Neither calculated nor measured, every value below is a machine-learned model's estimate of what the named method would find. Some random noise has been added.

The predicted segregation energy for an interstitial O atom located at the Si(100)/Hf3Si2 boundary (remark: an idealized interface), using estimated r2SCAN meta-GGA, is -2.2 eV.
The estimated r2SCAN meta-GGA result for the dopant segregation energy of one As atom in place of a host Si atom sitting between the Mo3Ge film and the SiGe(110) surface (remark: an idealized interface) is about -0.84 eV.
Our estimated r2SCAN meta-GGA estimate of the interface segregation energy for the Al/Si(110) interface with the Nb_i defect (remark: an idealized interface) is about -2.6 eV.
Property: dopant segregation energy (best interface site relative to the semiconductor interior, negative if the interface is preferred); system: a single C atom replacing Si at the interface of Er2Pt on Si(100) (remark: an idealized interface); estimated r2SCAN meta-GGA value: -1.2 eV.
The estimated r2SCAN meta-GGA result for the energy of segregation (dopant at the optimal interface site minus dopant in the semiconductor) of interstitial Ni where HfAl3 (D023) meets Ge(110) (remark: an idealized interface) is about -2.47 eV.
The short answer is that the estimated r2SCAN meta-GGA interfacial segregation energy for the V3Ge (relaxed from COD 1538974)/SiGe(110) heterointerface hosting the Zn_i defect (remark: an idealized interface) is about -1.7 eV.
[estimated r2SCAN meta-GGA] The best-site segregation energy (interface minus semiconductor interior) for ZrGe2 on Ge(111) with the C_i defect at the interface (remark: an idealized interface) is -2.3 eV.
The estimated r2SCAN meta-GGA data give the segregation energy per atom (most stable interface position minus a position inside the semiconductor) for the P_Si substitutional defect at an interface site in the a-Hf2La2O7/Si(100) stack (remark: an idealized interface; a learned potential made the glass) as -0.8 eV.
Note on Sb at a site normally held by Si placed at the PdH (relaxed from COD 1539199)-on-Si(111) interface (remark: an idealized interface): dopant segregation energy (best interface site relative to the semiconductor interior, negative if the interface is preferred) with estimated r2SCAN meta-GGA is about -1.2 eV.
Here the interface segregation energy for N at a site normally held by Si at the interface between HfGe and SiGe(100) (remark: an idealized interface) is given by estimated r2SCAN meta-GGA as -3.7 eV.
Using estimated r2SCAN meta-GGA, we find that the bulk-to-interface segregation energy for a single Cr interstitial at the buried interface of Sr-covered Ge(100) (remark: an idealized interface) is -3.4 eV.
The estimated r2SCAN meta-GGA result for the interfacial dopant segregation energy of interstitial Mn at the Si(111) face beneath a layer of Hf5Ge3 (remark: an idealized interface) is -3.90 eV.
As for the B interstitial placed at the a-Dy0.9Si0.1O1.55-on-SiGe(100) interface (remark: an idealized interface; a learned potential made the glass), the segregation energy (dopant energy at the best interface site minus that inside the semiconductor) with estimated r2SCAN meta-GGA comes out at about -7.7 eV.
The estimated r2SCAN meta-GGA value of the best-site segregation energy for Sb occupying one Si site at the interface of Si(100) with an overlayer of La5Si3 (remark: an idealized interface) is about -1.4 eV.
Question: For interstitial Nb at the junction of Sc3Si5 and Ge(100) (remark: an idealized interface), what is the best-site segregation energy (interface minus semiconductor interior) in estimated r2SCAN meta-GGA? Answer: -2.1 eV.
Entry for the Zn_Si substitutional defect at the buried interface of Sc5Si3-covered Si(111) (remark: an idealized interface): estimated r2SCAN meta-GGA interface segregation energy = -1.4 eV.
Q: What is the estimated r2SCAN meta-GGA solute segregation energy (energy with the dopant at its preferred interface site less that with it in the semiconductor) for an extra vanadium atom between lattice sites at the boundary between SiGe(100) and a film of LaSi2 (remark: an idealized interface)? A: -1.44 eV.
In this work, the interface segregation energy (lowest-energy interface site minus semiconductor bulk site) for a substitutional Ga atom at the interface of SiGe(100) with an overlayer of Ti2AlC (remark: an idealized interface) at the estimated r2SCAN meta-GGA level is -0.6 eV.
